| formula | symmetry | system | functional | remark | result |
|---|---|---|---|---|---|
| Nb2CoIrGe2 | Pm | temperature: 300 | ML-r²SCAN | - | isotope-pure κph at room temperature, averaged over directions (BTE, r2SCAN) 22.6 W/m-K |
| YRh | P63/mmc | - | ML-r²SCAN | - | formation energy per atom -0.81 eV atom⁻¹ |
| Rh3Se8–AlGaAs2(110) interface | - | - | ML-r2SCAN with HSE06 band edges | this method failed a lab check | n-type Schottky barrier 0.97 eV |
| ScInTeO6 | P-31c | - | ML-HSE06 | - | high-frequency dielectric constant 3.84 |